Estimates, from a fitted model

compound | ML-estimated band gap [eV]
Ca3.33Tb0.67Bi3 | 0.27
TmZn3P3 | 0.86
ZnSe0.9Te0.1 | 2.44
Cs2GdI6Li | 3.54
Bi0.1Sb1.9Te3 | 0.23
PdRb2S3 | 1.64
Bi1.94As0.06Se3 | 0.45
In0.44Ga0.56As | 0.80